The numbers that follow are not calculations or measurements: all are machine-learned estimates of what the specified method would give. Some random noise has been added.

Property: total vacancy-dopant binding energy; system: a cluster of one Mg and three N substituted next to a vacancy in diamond-cubic Ge (Fd-3m) (remark: all defects neutral); ML-HSE06 value: about 5.83 eV.
[ML-HSE06] The capture energy (drop in energy on adding one neutral interstitial to the neutral cluster) for the C2V complex in Si with the Sc_i defect attached is 5.4 eV.
For the E_bind (energy cost of separating the pair) for neutral defects for Br on Si's site next to W on Ge's site in zinc-blende SiGe (F-43m, an ordered alloy), the ML-HSE06 value is about 1.9 eV.
ML-HSE06 | a defect pair of Na at a substitutional site and the C interstitial in germanium | E_bind (neutral pair from neutral constituents, energy cost of separating the pair) | about 2.8 eV
Based on ML-HSE06, the Eb (neutral pair from neutral constituents, energy cost of separating the pair) for a W_Ge-Znᵢ pair in diamond-cubic Ge (Fd3̄m) is estimated at 1.8 eV.
